Predictions of a model fitted to DFT for possibly hypothetical materials (not first-principles results)

With ML-r²SCAN, we obtain for a dilute Ti impurity in face-centered cubic zinc an enthalpy of solution from the pure element of -0.4 eV. Calculations on a dilute As impurity in iridium (#225) with ML-r²SCAN yield an enthalpy of solution from the pure element of 1.6 eV. With ML-r²SCAN, we obtain for a dilute Zn impurity in copper an enthalpy of solution from the pure element of -0.3 eV. Calculations on a dilute Si impurity in bcc tantalum with ML-r²SCAN yield an enthalpy of solution from the pure element of -0.7 eV. With ML-r²SCAN, we obtain for a dilute Mn impurity in aluminum (#194) an enthalpy of solution from the pure element of -0.5 eV. With ML-r²SCAN, we obtain for a dilute Sc solute in Ni (Fm-3m) an enthalpy of solution from the pure element of -0.8 eV. With ML-r²SCAN, we obtain for a dilute Cs impurity in hafnium (#194) an enthalpy of solution from the pure element of 3.8 eV. Calculations on a dilute Cu impurity in iron (#139) with ML-r²SCAN yield an enthalpy of solution from the pure element of 0.6 eV. Calculations on a dilute Ag impurity in chromium (#194) with ML-r²SCAN yield an enthalpy of solution from the pure element of 1.6 eV. With ML-r²SCAN, we obtain for a dilute Ag impurity in palladium an enthalpy of solution from the pure element of 0.0 eV. Calculations on a dilute Ir impurity in indium (#139) with ML-r²SCAN yield an enthalpy of solution from the pure element of 0.8 eV.